Properties predicted by machine learning for materials that may not exist (not simulated directly).

- HfSi2O6 (C2/c), Si on Hf's site: ML-r²SCAN with HSE06 band edges (remark: further charges may be stable) transition level ε(0/+) measured down from the CBM 6.33 eV
- ThSiSeS3 (C2, monoclinic), S self-interstitial: ML-HSE06 (remark: further charges may be stable) transition level ε(0/+) measured down from the CBM 2.29 eV
- half-Heusler NiYSb: ML-r2SCAN isochoric specific heat capacity (298 K) 0.266 kJ/(kg K)
- SnPtSrGe2 (I4mm, tetragonal): ML-r2SCAN interband imaginary permittivity ε″ at 0.75 eV 42.5